Machine-learning estimates, not calculations

Formula	Method	Remark	Result
Nb3B4(101) on Zr(10-10)	ML-estimated r²SCAN+rVV10	-	work of separation per unit area 5.3 J/m²
WSi2(110) (molybdenum disilicide structure) with a Co(0001) overlayer	ML-estimated r²SCAN+rVV10	this method has passed no lab check, and failed one on pairs that react	interface separation energy 4.3 J/m²
Ti2AlN(0001) on HfSi(210)	ML-estimated r²SCAN+rVV10	-	work of separation per unit area 3.9 J/m²
ThNi2(10-11) on AuZn(100)	ML-estimated r²SCAN+rVV10	-	work of separation per unit area 2.7 J/m²
MnIr(110) on Pd(110)	ML-estimated r²SCAN+rVV10	-	work of separation per unit area 4.5 J/m²
Sr(0001) on HoHg(100)	ML-estimated r²SCAN+rVV10	-	work of separation per unit area 1.7 J/m²
Ta2C(0001) on NiO(100)	ML-estimated r²SCAN+rVV10	this method failed a lab check: work of separation	work of separation per unit area 1.5 J/m²
Hf3Si2(100) on ZnAs(001)	ML-estimated r²SCAN+rVV10	this method failed a lab check: work of separation	work of separation per unit area 2.5 J/m²
Ag(100) on ThCl4(001)	ML-estimated r²SCAN+rVV10	this method failed a lab check: work of separation	work of separation per unit area 0.4 J/m²
Se(10-10) on MgGeO3(110)	ML-estimated r²SCAN+rVV10	-	work of separation per unit area 0.3 J/m²
Ag3Sn(001) on Al5C3N(0001)	ML-estimated r²SCAN+rVV10	this method failed a lab check: work of separation	work of separation per unit area 0.8 J/m²
Mo(111) on AuSn(10-10)	ML-estimated r²SCAN+rVV10	-	work of separation per unit area 3 J/m²